{"compound": "monoclinic Cu2ZnY8", "space_group": "C2/m, monoclinic", "method": "ML-r²SCAN", "DFT+SOC formation energy [eV per atom]": -0.12}
{"compound": "tetragonal Pt3Pd3Co2Cr", "space_group": "P4/mmm, tetragonal", "method": "ML-r²SCAN", "Ranganathan–Ostoja-Starzewski anisotropy index": 0.64}